All values below are estimates from a machine-learned model of what the named method would give, not calculations or measurements. Some random noise has been added.

According to estimated HSE06, the binding energy (positive if they attract) (between neutral defects) for Li on La's site next to interstitial vanadium in hexagonal La2O3 (P-3m1) equals about 6.2 eV.
What does estimated HSE06 give for the E_bind (energy released on pairing) for neutral defects of the (Clᵢ–Niᵢ) defect complex in cubic Sc₂O₃? 3.7 eV.
The estimated HSE06 number for the binding energy (positive if they attract) (between neutral defects) of a nearest-neighbor O_Se–C_Se pair in 2H-WSe2 is about -0.13 eV.
For an Ag(Zr)-S(O) pair in zircon-type ZrSiO4, the complex binding energy (neutral pair from neutral constituents, isolated defects minus complex) expected from estimated HSE06 is 1.67 eV.
For the Co_i–F_S pair in 2H-MoS2 (P6_3/mmc, #194), the binding energy (positive if they attract) (between neutral defects) expected from estimated HSE06 is 0.4 eV.
Property: E_b (positive if bound) for neutral defects; system: Co at an interstitial site next to H at the O position (Co_{i}–H_{O}) in rhombohedral AlLaO3 (R-3c, No. 167); estimated HSE06 value: about 3.1 eV.
Note that the estimated HSE06 E<sub>b</sub> (isolated defects minus complex) for neutral pair from neutral constituents for a complex of N substituting for C and Be substituting for Si (N<sub>C</sub>–Be<sub>Si</sub>) in 3C-SiC is 3.05 eV.
Estimated binding energy (positive if they attract) (between neutral defects) for the Te vacancy paired with a Co dopant on a Zn site (VTe–CoZn) in cubic zinc telluride (estimated HSE06): 0.95 eV.
Method: estimated HSE06; property: binding energy of the complex (positive = bound) for neutral pair from neutral constituents; structure: a B-for-Zn substitution complexed with a Si-for-Se substitution in zincblende SeZn; value: 2.5 eV.
When interstitial Ag next to interstitial H in alpha-quartz GeO2 (P3121) is treated with estimated HSE06, the E_b (positive means attraction) for neutral defects is 0.78 eV.
